Surrogate-model predictions

estimated HSE06 run on beta-Si3N4, one Mn atom in place of a host Si atom and Ba at a site normally held by Si side by side (remark: shallow levels aren't counted) finished: transition level below conduction band (-1/-2) = 3.16 eV
ML-HSE06 run on wurtzite BeO, Te at a site normally held by O paired with P on the O sublattice at nearest-neighbour distance (remark: shallow levels aren't counted) finished: E_C − ε(0/-1) = 5.63 eV
ML-estimated HSE06 run on 4H-SiC in P63mc, Sc occupying one Si site paired with Mn on the C sublattice at nearest-neighbour distance (remark: shallow levels aren't counted) finished: depth of the +2/+1 level below the CBM = 2.27 eV
estimated HSE06 run on HfZrO4 in Pc, B on Hf's site next to Sc on Hf's site, an ordered alloy (remark: shallow levels aren't counted) finished: distance of the -3/-4 level below the conduction band = 0.21 eV
ML-predicted HSE06 run on monoclinic HfO2, N_O-N_O pair (remark: shallow levels aren't counted) finished: CBM-referenced depth of ε(+4/+3) = 4.41 eV
ML-estimated HSE06 run on wurtzite GaN in P63mc, nearest-neighbour configuration of a single Na atom replacing Ga and N on the Ga sublattice (remark: shallow levels aren't counted) finished: distance of the +2/+1 level below the conduction band = 3.13 eV
surrogate HSE06 run on zinc-blende InP in F-43m, B_In-In_P complex (remark: shallow levels aren't counted) finished: energy of the -1/-2 transition below the conduction band bottom = 0.05 eV
ML-predicted HSE06 run on C in Fd-3m, La on the C site paired with Mn at a C site (remark: shallow levels aren't counted) finished: distance of the +2/+1 level below the conduction band = 3.7 eV